According to ML-r2SCAN, Mg2Hf3O8 (C2/m) has an elastic constant (C11) of 190 GPa. According to ML-r2SCAN, Ca3AuAl3Ge2 (P-62m) has an elastic constant (C11) of 133 GPa. At the ML-r2SCAN level, ScTiMoPt (F-43m) shows an elastic constant (C11) of 282 GPa. According to ML-r2SCAN, Au2Mg3Co2 (Cmmm) has an elastic constant (C11) of 143 GPa.